A fitted model's guesses for materials that may not exist.

LaSi/AlGaN2(000-1); ML-r²SCAN; interfacial energy γ 0.54 J/m²
Sc2Pt/H-terminated diamond(110); ML-r²SCAN; interfacial energy γ 0.48 J/m²
ScSe/ZnO(10-10); ML-r²SCAN; interfacial energy γ -3.18 J/m²
Ta2Co/ZnTe(110); ML-r²SCAN; interfacial energy γ 1.16 J/m²
Nb3Pt on AlN(000-1); ML-r²SCAN; interfacial energy γ 2.32 J/m²
MoSi2/β-Ga2O3(001); ML-r²SCAN; interfacial energy γ 1.72 J/m²
TaS2/GaN(0001); ML-r²SCAN; interfacial energy γ 0.82 J/m²
ScB12/BP(110); ML-r²SCAN; interfacial energy γ 1.88 J/m²